README: all listed values are machine-learned estimates of what the stated method would give and should not be cited as calculations or measurements. Some random noise has been added.

This section concerns the ScPt3 (relaxed from COD 1523300)/Si (001) interface with magnesium on the Si sublattice (remark: an idealized interface), whose solute segregation energy (energy with the dopant at its preferred interface site less that with it in the semiconductor) in estimated r²SCAN is -3.1 eV.
Evaluating the pairing energy (energy released on pairing) for neutral pair from neutral constituents for a pair made of the boron interstitial and the platinum interstitial in CuAu-I ordered In0.5Ga0.5As (#115, ordered alloy) with estimated HSE06 gives about 1.71 eV.
For B at an interstitial site next to substitutional vanadium on the Si site in alpha-quartz silicon(IV) oxide (P3_221), the estimated HSE06 binding energy Eb for neutral defects (energy cost of separating the pair) is 1.6 eV.
The estimated r²SCAN+rVV10 value of the relaxed separation work for Sn (100) bonded to ZrSiO4 (100) (zircon type) with oxygen impurities at 5.1e14 cm⁻² in between (remark: this method failed a lab check: a work of adhesion's change between two substrates) is 1.4 J/m^2.
Our estimated r²SCAN estimate of the segregation energy per atom (most stable interface position minus a position inside the semiconductor) for the Zr2Cu (relaxed from COD 1524981)/Si (111) heterointerface hosting magnesium substituting for Si (remark: an idealized interface) is -3.1 eV.
Within estimated HSE06, the binding energy E_b for neutral pair from neutral constituents (energy released on pairing) for a pair made of interstitial Cl and a substitutional Ta dopant (Clᵢ–Ta_Ge) in α-germanium comes to 1.6 eV.
For In on Ga's site next to interstitial N in wurtzite GaN (P63mc), estimated HSE06 gives the pair binding energy (> 0 is attractive) for neutral defects as 0.6 eV.
The table lists the estimated HSE06 association energy (neutral pair from neutral constituents, positive means attraction) for a defect pair of a Ta atom occupying a Ca lattice site and a F vacancy defect (Ta_{Ca}–Vac_{F}) in fluorite CaF2 as -1.21 eV.
If estimated r²SCAN+rVV10 is used for the Ga (010)/TiO2 (110) (rutile structure) boundary decorated with 2.6 chlorine atoms per square nanometre (remark: this method failed a lab check: a work of adhesion's change between two substrates), the resulting relaxed work of separation (impurity left on the energetically preferred surface) is about 0.75 J/m^2.
Note on the Bi$_{\mathrm{N}}$–Bi$_{\mathrm{N}}$ center in beta-trisilicon tetranitride: binding energy (positive means attraction) for neutral pair from neutral constituents with estimated HSE06 is 0.17 eV.
When W in an interstitial position adjacent to a substitutional Sn impurity in diamond cubic Si is treated with estimated HSE06, the association energy (neutral defects, isolated defects minus complex) is 0.25 eV.
If you need the E_bind (positive if bound) for neutral defects for a pair made of Fe at an interstitial site and a N dopant on an O site (Fe_i–N_O) in cubic Sc2O3 (Ia-3, no. 206), estimated HSE06 gives 4.29 eV.
If you need the E_bind (neutral pair from neutral constituents, energy released on pairing) for an Y–Ti defect pair (Y_Hf–Ti_i) in hafnium zirconate (HfZrO4) (Pc, long-range-ordered alloy), estimated HSE06 gives 5.3 eV.
Going by estimated r²SCAN, the interfacial dopant segregation energy for selenium on the Si sublattice at an interface site in the W (bcc)/SiGe (110) stack (remark: an idealized interface) should be -2.2 eV.
